RuGa on ZnSe(110) / ML-r²SCAN with HSE06 band edges (remark: this method failed a lab check) / n-SBH: 1.02 eV
Zn(0001) on top of LaPO<sub>4</sub>(010) (monazite type) / ML-r²SCAN+rVV10 with HSE06 band edges / n-SBH: 3.33 eV
Ta<sub>3</sub>Re<sub>2</sub>B<sub>2</sub> in Cmmm, No. 65 / ML-r2SCAN / shear modulus of elasticity: 192 GPa
Fe<sub>3</sub>P<sub>24</sub>Si<sub>5</sub> in Pm-3m, No. 221 / ML-r2SCAN / K<sub>0</sub>: 115 GPa
BaGe4O9 in P321 / ML-r2SCAN / effective mass (holes): 6.2 m_0
LaYCo in Immm, No. 71, Co<sub>i</sub> migration, path: the easiest / ML-r²SCAN on a learned potential's paths / diffusion barrier: 0.62 eV
RbBeScTe<sub>3</sub> in Cmcm, No. 63 / ML-r²SCAN+rVV10 / K<sub>0</sub>: 27.2 GPa
ZnCrP<sub>2</sub>O<sub>7</sub> in P-1, No. 2 / ML-r²SCAN+U / effective mass of electrons: 2.22 m_0
BaMgGeSe<sub>4</sub> in P2<sub>1</sub>/m, No. 11 / ML-HSE06 / high-frequency dielectric constant: 5.52
BaCaMgTe3 in R3m / ML-r2SCAN / effective mass of electrons: 0.44 m_0
amorphous Si83La12Al5 oxynitride with 25% N / ML-r2SCAN (remark: a learned potential made the glass) / formation energy E<sub>f</sub>: -2.49 eV/atom
Lu<sub>3</sub>Ga<sub>2</sub>Al<sub>3</sub>O<sub>12</sub> garnet / ML-HSE06 / estimated VBM–CBM gap: 6.18 eV
β-Al<sub>0.75</sub>Ga<sub>1.25</sub>O<sub>3</sub>/β-Al<sub>1.5</sub>In<sub>0.5</sub>O<sub>3</sub>, coherently strained to (−201)-oriented β-AlGaO<sub>3</sub> / an ML model of a dielectric-dependent hybrid + SOC (remark: this method failed a lab check) / barrier height for electrons going from β-Al<sub>0.75</sub>Ga<sub>1.25</sub>O<sub>3</sub> to β-Al<sub>1.5</sub>In<sub>0.5</sub>O<sub>3</sub>: 0.30 eV
monoclinic TaSb<sub>2</sub>(001)/monoclinic AlNbO<sub>4</sub>(001) / ML-r²SCAN+rVV10 with HSE06 band edges (remark: this method failed a lab check) / n-SBH: 0.47 eV
bilayer NbIrTe4 / ML-r²SCAN+rVV10 (remark: this method failed a lab check) / work of adhesion: 0.364 J/m2
V(110) on top of RhSi(001) (FeSi type) / ML-r²SCAN+rVV10 (remark: this method failed a lab check) / interfacial work of separation: 4.43 J/m2